Surrogate-model predictions for materials that may not exist.

We ran ML-r2SCAN with HSE06 band edges on Mo₈P₅/gallium antimonide (110) (remark: this method failed a lab check) and found that its electron barrier is 0.38 eV.
When PdTe on Si(110) is calculated with ML-r2SCAN with HSE06 band edges (remark: this method failed a lab check), the electron barrier is 0.64 eV.
When C₄₉-CuSi₂/N-terminated diamond (100) is calculated with ML-r2SCAN with HSE06 band edges (remark: this method failed a lab check), the electron barrier is 3.19 eV.
When Cu₂As/germanium (100) is calculated with ML-r2SCAN with HSE06 band edges (remark: this method failed a lab check), the electron barrier is 0.52 eV.
When Y₅Ge₃/SiGe (110) is calculated with ML-r2SCAN with HSE06 band edges (remark: this method failed a lab check), the electron barrier is 0.53 eV.
When Nb₃Rh/gallium arsenide (100) is calculated with ML-r2SCAN with HSE06 band edges (remark: this method failed a lab check), the electron barrier is 0.60 eV.
We ran ML-r2SCAN with HSE06 band edges on HfIr₃/zinc telluride (110) (remark: this method failed a lab check) and found that its electron barrier is 1.04 eV.
We ran ML-r2SCAN with HSE06 band edges on dicalcium nitride/β-Ga₂O₃ (2̄01) (remark: this method failed a lab check) and found that its electron barrier is -0.25 eV.
When TiCu on Ge(001) is calculated with ML-r2SCAN with HSE06 band edges (remark: this method failed a lab check), the electron barrier is 0.45 eV.
We ran ML-r2SCAN with HSE06 band edges on IrTe2 on α-Ga2O3(0001) (remark: this method failed a lab check) and found that its electron barrier is 2.45 eV.
When molybdenum mononitride/F-terminated diamond (100) is calculated with ML-r2SCAN with HSE06 band edges (remark: this method failed a lab check), the electron barrier is 1.11 eV.
When zirconium dodecaboride/InGaP₂ (110) is calculated with ML-r2SCAN with HSE06 band edges (remark: this method failed a lab check), the electron barrier is 0.56 eV.
We ran ML-r2SCAN with HSE06 band edges on PdCu/gallium arsenide (100) (remark: this method failed a lab check) and found that its electron barrier is 0.68 eV.
When Mg2Y on ZnS(001) is calculated with ML-r2SCAN with HSE06 band edges (remark: this method failed a lab check), the electron barrier is 0.84 eV.
We ran ML-r2SCAN with HSE06 band edges on TaPt₃/O-terminated diamond (100) (remark: this method failed a lab check) and found that its electron barrier is 3.09 eV.
When Sc₃Si₅/gallium nitride (0001) is calculated with ML-r2SCAN with HSE06 band edges (remark: this method failed a lab check), the electron barrier is 0.73 eV.
When ScIn₃/zinc sulfide (001) is calculated with ML-r2SCAN with HSE06 band edges (remark: this method failed a lab check), the electron barrier is 0.83 eV.
We ran ML-r2SCAN with HSE06 band edges on MgIn/zinc oxide (0001) (remark: this method failed a lab check) and found that its electron barrier is -0.26 eV.
We ran ML-r2SCAN with HSE06 band edges on Sn₄As₃/diamond (110) (remark: this method failed a lab check) and found that its electron barrier is 4.14 eV.
When Au₃Zn/3C-SiC (100) is calculated with ML-r2SCAN with HSE06 band edges (remark: this method failed a lab check), the electron barrier is 0.38 eV.
When Mg₂Au/silicon (111), with segregated Ir is calculated with ML-r2SCAN with HSE06 band edges (remark: this method failed a lab check), the electron barrier is 0.57 eV.
When Ta₂Ni/silicon (111), with segregated Cl is calculated with ML-r2SCAN with HSE06 band edges (remark: this method failed a lab check), the electron barrier is 0.48 eV.
When Nb3Sn on Si(110), with segregated Ge is calculated with ML-r2SCAN with HSE06 band edges (remark: this method failed a lab check), the electron barrier is 0.36 eV.
We ran ML-r2SCAN with HSE06 band edges on Pt3In on Ge(111) (remark: this method failed a lab check) and found that its electron barrier is 0.73 eV.
We ran ML-r2SCAN with HSE06 band edges on indium triphosphide/c-BN (001) (remark: this method failed a lab check) and found that its electron barrier is 3.20 eV.
When NiSi2 on ZnO(000-1) is calculated with ML-r2SCAN with HSE06 band edges (remark: this method failed a lab check), the electron barrier is -0.07 eV.
When PdTe2 on AlN(10-10) is calculated with ML-r2SCAN with HSE06 band edges (remark: this method failed a lab check), the electron barrier is 2.82 eV.
When Fe₃Sn/germanium (100) is calculated with ML-r2SCAN with HSE06 band edges (remark: this method failed a lab check), the electron barrier is 0.55 eV.
We ran ML-r2SCAN with HSE06 band edges on Nb₃Pt/aluminum arsenide (001) (remark: this method failed a lab check) and found that its electron barrier is 0.80 eV.
We ran ML-r2SCAN with HSE06 band edges on ScRh₃/aluminum nitride (101̄0) (remark: this method failed a lab check) and found that its electron barrier is 2.80 eV.
We ran ML-r2SCAN with HSE06 band edges on Zr₆FeAl₂/3C-SiC (110) (remark: this method failed a lab check) and found that its electron barrier is 0.42 eV.
When Ge3In on AlN(0001) is calculated with ML-r2SCAN with HSE06 band edges (remark: this method failed a lab check), the electron barrier is 2.17 eV.